# Machine-learning estimates for real and hypothetical materials (not first-principles results)

Calculations on Ag6MnF8 (R-3) with ML-r2SCAN+U yield a hole density-of-states effective mass of 10.8 m₀.